Calculated results with some random noise added

| formula | symmetry | case | functional | E_bind for Ti(Hf)× + Hᵢ• → (Ti(Hf)-Hᵢ)• (positive if bound) [eV] |
|---|---|---|---|---|
| orthorhombic HfO₂ | Pca2₁ | Ti(Hf)–Hᵢ | approximate HSE06 hybrid DFT | 0.1 |